These calculated values have been blurred a little, so none is exact

{"compound": "monoclinic HfO2", "system": "Ba occupying one Hf site next to the Ba-on-Hf substitution", "method": "approximate HSE06", "remark": "a lower state of Ba_Hf–Ba_Hf(+1) may be missing; the host may rearrange around Ba_Hf(+1); a lower state of Ba_Hf(+1) may be missing; the host may rearrange around Ba_Hf(0)", "binding energy (positive if they attract) (Ba_Hf(0) + Ba_Hf(+1) → Ba_Hf–Ba_Hf(+1)) [eV]": 2.08}